# Learned estimates of DFT results for real and hypothetical materials

According to ML-r2SCAN, ZrPd₈Te₂ (C2/m) has a ρ_0λ along the best axis of 17.9 ×10⁻¹⁶ Ω m².
According to ML-r2SCAN, Y₃Pt₂Ga₃ (P-62m) has a ρ_0λ along the best axis of 9.1 ×10⁻¹⁶ Ω m².
According to ML-r2SCAN, SrCr₂P₂ (P31m) has a ρ_0λ along the best axis of 19.8 ×10⁻¹⁶ Ω m².
At the ML-r2SCAN level, Fe₈Co₄As₃PPd₄ (Pmc2₁) shows a ρ_0λ along the best axis of 17.1 ×10⁻¹⁶ Ω m².
At the ML-r2SCAN level, YIn₂ (P6₃/mmc) shows a ρ_0λ along the best axis of 33.5 ×10⁻¹⁶ Ω m².
According to ML-r2SCAN, Y₂ZrCu₃ (P-3m1) has a ρ_0λ along the best axis of 16.4 ×10⁻¹⁶ Ω m².
At the ML-r2SCAN level, Zr₂VP (Pnma) shows a ρ_0λ along the best axis of 24.0 ×10⁻¹⁶ Ω m².
At the ML-r2SCAN level, Pb6In (R-3) shows a ρ_0λ along the best axis of 12.2 ×10⁻¹⁶ Ω m².